Estimated by a model fitted to DFT

ML-estimated HSE06 gives a complex of Na substituting for B and Ga substituting for B in h-BN in P63/mmc (remark: shallow levels aren't counted) a transition level above valence band (-1/-2) of 2.99 eV.

ML-predicted HSE06 predicts that F on C's site next to Te on Si's site in 4H-SiC in P63mc has a binding energy (positive if they attract) (F_C(-1) + Te_Si(0) → F_C–Te_Si(-1)) of 2.93 eV.

surrogate HSE06 gives a complex of F in an interstitial position and C substituting for Hf in monoclinic HfO2 a binding energy (positive if they attract) (C_Hf(0) + F_i(-1) → C_Hf–F_i(-1)) of 1.11 eV.

ML-predicted HSE06 predicts that Ga on O's site next to Mg on Si's site in α-quartz SiO2 in P3221 (remark: shallow levels aren't counted) has a transition level above valence band (0/-1) of 4.76 eV.

ML-predicted HSE06 predicts that a complex of Sr substituting for Zn and Hf substituting for Zn in InGaZnO4 in P2/m (an ordered alloy) has a binding energy (positive if they attract) (Hf_Zn(+2) + Sr_Zn(0) → Hf_Zn–Sr_Zn(+2)) of 0.16 eV.

estimated HSE06 gives a complex of Cr in an interstitial position and C substituting for Ga in wurtzite GaN in P63mc a binding energy (positive if they attract) (C_Ga(+1) + Cr_i(+1) → C_Ga–Cr_i(+2)) of 1.27 eV.

ML-HSE06 predicts that a complex of Li substituting for Y and Li substituting for Y in cubic Y2O3 (remark: shallow levels aren't counted) has a transition level above valence band (-3/-4) of 2.29 eV.

surrogate r²SCAN predicts that diffusion of Al-site Zn via Al vacancies in Al2O3 in R-3c (corundum, triply negative) has a migration barrier of 2.44 eV.

ML-predicted HSE06 predicts that Fe on Ga's site next to interstitial O in zinc-blende GaAs in F-43m (remark: shallow levels aren't counted) has a transition level above valence band (0/-1) of 0.5 eV.

estimated r²SCAN gives C diffusing interstitially in MgO in Fm-3m (rock-salt, doubly negative) a migration barrier of 1.88 eV.